Rough figures, taken from calculations and perturbed at random.

At the approximate DFT-HSE06 level, the pair binding energy for Zn_In^{-} + F_i^{-} -> (Zn_In–F_i)^{2-} (energy released on pairing) for Zn on In's site next to interstitial F in bixbyite In2O3 (Ia-3) (remark: Zn_In–F_i can rearrange into a lower defect; F_i can rearrange into a lower defect) is about -0.4 eV.
Based on approximate DFT-r2SCAN, the ε(−/+) − Ev for interstitial H in monoclinic HfO2 (P21/c) is estimated at 2.8 eV.
This section concerns the Au–vacancy pair moving on the Nb sublattice in columbium, whose 3D migration energy barrier Em in approximate DFT-r2SCAN is about 1.14 eV.
Applied to a Cl dopant on an O site next to an In dopant on a Ga site (ClO–InGa) in beta-gallium sesquioxide (C2/m), approximate DFT-HSE06 gives the pair binding energy for neutral defects (energy released on pairing) as about -0.43 eV.
Result for C in place of Ge or Si at the interface of Ge on Si(111) (1.95×10¹⁴ per cm²), approximate DFT-HSE06 level, E_seg (from bulk Si): about 0.0 eV.
Based on approximate DFT-HSE06, the pair binding energy for neutral defects (energy released on pairing) for a C dopant on an O site next to a Cl dopant on an O site (CO–ClO) in monoclinic zirconium(IV) oxide (P21/c) (remark: a level of C_O–Cl_O may be missing) is estimated at 2.15 eV.
The short answer is that the approximate DFT-r2SCAN highest TS energy among impurity hops for the In–vacancy pair moving on the Mg sublattice in magnesium monoxide (-1 charge state) is 2.01 eV.
Using approximate DFT-HSE06, we find that the E_seg (from bulk Si) for Zn substituting for Ge or Si at the Si0.75Ge0.25/Si(001) heterointerface (incorporated dose: 1.69x10^14 at/cm2) (remark: the alloy is an ordered stand-in) is about -0.3 eV.
Approximate DFT-r2SCAN lowest energy found at a separation of 4.14 Å relative to the nearest-neighbor pair (charge state +1) for a Mg dopant on an Al site next to an O vacancy (MgAl–VO) in rhombohedral perovskite lanthanum aluminium oxide: about 0.15 eV.
Using approximate r2SCAN+rVV10 with HSE06 band edges, we find that the conduction band offset Ec(CuGaTe2) − Ec(Li2CN2) for a film of tetragonal CuGaTe2(110) on tetragonal Li2CN2(101) is -2.4 eV.
Within the approximate r2SCAN+rVV10 with HSE06 band edges approximation, the conduction band offset Ec(Bi2Te2Se) − Ec(HfNBr) for a Bi2Te2Se/HfNBr heterobilayer takes the value about -1.01 eV.
The approximate HSE06 with spin–orbit coupling conduction band offset Ec(In0.3125Al0.0625Ga0.625As0.8125P0.1875) − Ec(In0.4375Al0.25Ga0.3125As0.625P0.375) for the In0.4375Al0.25Ga0.3125As0.625P0.375/In0.3125Al0.0625Ga0.625As0.8125P0.1875 interface, (001) orientation, at the in-plane lattice constant of InP is -0.3 eV.
We report the approximate DFT-HSE06 pair binding energy for neutral defects (energy released on pairing) for an Al dopant on a Si site next to a P dopant on a C site (AlSi–PC) in 4H-carborundum as about 3.33 eV.
Turning to a N dopant on an O site next to a Sc vacancy (NO–VSc) in cubic scandium sesquioxide, the approximate DFT-HSE06 pair binding energy for N_O^{4+} + V_Sc^{0} -> (N_O–V_Sc)^{4+} (energy released on pairing) amounts to about 5.0 eV.
The predicted interstitial energy in the GaN interior with respect to the main interface site for the In0.25Ga0.75N/GaN(0001) heterojunction with an interfacial Cl interstitial (incorporated dose: 2.85x10^14 at/cm2), using approximate DFT-HSE06, is 1.08 eV.
